Machine-learning estimates (not first-principles results).

When the (010) surface plane of VTa2Se9 [P-1, no. 2] is calculated with ML-r²SCAN+rVV10, the surface energy is 0.21 J/m2.

When the (112) surface plane of MgScY4 [P4/mmm, no. 123] is calculated with ML-r2SCAN, the work function is 3.25 eV.

We ran ML-HSE06 with spin–orbit coupling on the AlAsSb (Sb content 75%)/HgMgSe (Hg content 31.25%) heterojunction on InAs(110) (remark: this method failed a lab check) and found that its electron barrier from the first layer into the second is -1.00 eV.

We ran an ML model of the study of adsorption in HSE06 (starting from r²SCAN's structures) on the (01-13) surface plane of W4Ti5 [P-3m1, no. 164] and found that its adsorption energy of N by HSE06 is -3.09 eV.